{"compound": "Cs2TiAl7GaP10", "space_group": "R3m", "method": "ML-hybrid DFT (HSE06)", "predicted band gap including spin-orbit coupling [eV]": 1.4}
{"compound": "ZrMn2GaC", "space_group": "Cmcm", "method": "ML-DFT (r2SCAN)", "ρ × λ (best axis) [×10⁻¹⁶ Ω m²]": 18}
{"compound": "CaSrV2Zn4", "space_group": "Amm2", "method": "ML-DFT (r2SCAN)", "elastic stiffness C12 [GPa]": 39}
{"compound": "Zr4NiSi", "space_group": "I422", "method": "ML-DFT (r2SCAN)", "D(EF) [per eV per atom]": 1.0}
{"compound": "BaRh2Ga2", "space_group": "I4/mmm", "method": "ML-DFT (r2SCAN)", "F_vib(1000 K) [meV per atom]": -445}
{"compound": "Mn2Pd9As", "space_group": "P4/mmm", "method": "ML-DFT (r2SCAN)", "plasmonic quality factor −ε1/ε2 at 633 nm": 0.1}
{"compound": "Na3KAu6S5", "space_group": "P31m", "method": "ML-r2SCAN+rVV10 shifted to the HSE06 gap", "refractive index nc at 589 nm": 2.4}
{"compound": "Y13Al4Pd10Au8", "space_group": "P-6m2", "method": "ML-DFT (r2SCAN)", "width of the photon-energy range with hyperbolic dispersion [eV]": 0.00}
{"compound": "CdZnSe2", "space_group": "P-4m2", "system": "Li_Cd", "method": "ML-hybrid DFT (HSE06)", "remark": "further charges may be stable", "(0/−1) defect level below the bottom of the conduction band [eV]": 1.8}
{"compound": "BaLaAu2Si2", "space_group": "P-3m1", "method": "ML-DFT (r2SCAN)", "vl [km/s]": 3.9}
{"compound": "Ca3MgIn4", "space_group": "Pm", "method": "ML-DFT (r2SCAN)", "daylight transmittance of a 10 nm film [%]": 22}
{"compound": "Ba2(NO3)(OH)3", "space_group": "P-62m", "method": "ML-DFT (r2SCAN)", "largest squared electromechanical coupling coefficient for thickness vibration [%]": 0.8}
{"compound": "IrZn3", "space_group": "P4/nmm", "method": "ML-DFT (r2SCAN)", "solar energy absorption of an opaque layer [%]": 39}
{"compound": "ThCuZnGe", "space_group": "F-43m", "method": "ML-DFT (r2SCAN)", "Poisson's ratio ν": 0.35}
{"compound": "TaMo2Bi", "space_group": "Pcca", "method": "ML-DFT (r2SCAN)", "average volume per atom [A^3/atom]": 20}
{"compound": "PuMnIn6", "space_group": "P4/mmm", "method": "ML-DFT (r2SCAN)", "mean imaginary part of the interband dielectric function from 800 to 2500 nm": 57}
{"compound": "Mn2Au9Zr", "space_group": "P4/mmm", "method": "ML-DFT (r2SCAN)", "elastic stiffness C11 [GPa]": 170}
{"compound": "L12 ScRh3(110) on an orthorhombic K2PtS2(011) substrate", "method": "ML-r2SCAN+rVV10 with HSE06 band edges", "remark": "this method failed a lab check", "hole injection barrier [eV]": 1.9}
{"compound": "Au2F", "space_group": "C2", "method": "ML-DFT (r2SCAN)", "imaginary relative permittivity (2nk) at 633 nm": 6}
{"compound": "LiHgAsO4", "space_group": "P-1", "system": "at T = 300 K", "method": "ML-r2SCAN+rVV10", "heat-capacity-weighted anharmonic linewidth-to-frequency ratio in percent": 3.3}
{"compound": "Bi(0001)/ZrSi(210)", "method": "ML-r2SCAN+rVV10", "interfacial distance [Å]": 2.3}
{"compound": "a-Co0.67Ta0.27W0.06", "method": "ML-DFT (r2SCAN)", "remark": "a learned potential made the glass", "average CN": 12}
{"compound": "TmTlSn2Se5S", "space_group": "C2/c", "system": "at T = 300 K", "method": "ML-r2SCAN+rVV10", "phonon frequency below which 90% of the heat is carried [cm-1]": 112}
{"compound": "Y2AgGa", "space_group": "P21/m", "method": "ML-DFT (r2SCAN)", "real permittivity ε′ at 633 nm": -5}